Surrogate-model predictions

| Compound | Theory | Remark | Work of separation [J/m²] |
|---|---|---|---|
| F-43m CuCl(110) on R-3m Bi2Te2Se(0001) | ML-estimated r²SCAN+rVV10 | - | 0.3 |
| P6/mmm MgB2(0001) on F-43m GaSb(110) | ML-estimated r²SCAN+rVV10 | this method failed a lab check: work of separation | 1.8 |
| film of Ag(110) [Fm-3m] on K2PdCl4(100) [P4/mmm] | ML-estimated r²SCAN+rVV10 | this method failed a lab check: work of separation | 0.5 |
| film of HfB2(10-11) [P6/mmm] on Ni3Se2(10-11) [R32] | ML-estimated r²SCAN+rVV10 | - | 2.5 |
| Fm-3m TiN(100) on P4/nmm PrOCl(001) | ML-estimated r²SCAN+rVV10 | this method failed a lab check: work of separation | 0.5 |
| film of CuAl(11-2) [C2/m] on Ni(110) [Fm-3m] | ML-estimated r²SCAN+rVV10 | - | 4.2 |
| Sr(001) bonded to SnO2(110) | ML-estimated r²SCAN+rVV10 | this method failed a lab check: a work of adhesion's change between two substrates | 2.5 |
| Mo(110) bonded to BaF2(110) | ML-estimated r²SCAN+rVV10 | this method failed a lab check: a work of adhesion's change between two substrates | 0.5 |
| film of Pt2Ge(10-11) [P-62m] on V2C(111) [Pbcn] | ML-estimated r²SCAN+rVV10 | - | 4.4 |
| film of NbPd3(101) [I4/mmm] on Ta3B2(100) [P4/mbm] | ML-estimated r²SCAN+rVV10 | - | 5.4 |
| Hf(0001) bonded to BeAl2O4(100) | ML-estimated r²SCAN+rVV10 | this method failed a lab check: a work of adhesion's change between two substrates | 2.2 |
| film of Ba2PbO4(001) [I4/mmm] on RuAs2(101) [Pnnm] | ML-estimated r²SCAN+rVV10 | - | 1.5 |
| film of SrHfO3(001) [Pnma] on InSb(110) [F-43m] | ML-estimated r²SCAN+rVV10 | - | 0.7 |
| film of YZn(110) [Pm-3m] on TiC(100) [Fm-3m] | ML-estimated r²SCAN+rVV10 | - | 2.6 |
| film of Y2BiO2(103) [I4/mmm] on BaTe3(101) [P-42_1m] | ML-estimated r²SCAN+rVV10 | this method failed a lab check: work of separation | 0.8 |
| film of Ti3SiC2(0001) [P6_3/mmc] on SrTiN2(001) [P4/nmm] | ML-estimated r²SCAN+rVV10 | this method failed a lab check: work of separation | 1 |